# Properties predicted by machine learning for known or invented materials (not first-principles results)

InSiZr2 (#194)
functional: ML-r²SCAN
colour parameter L*: 75.8